# Machine-learning estimates for real and hypothetical materials (not simulated directly)

orthorhombic Ge5In3Sr2 (Ibam), (021) surface by ML-r2SCAN -> vacuum work function 3.77 eV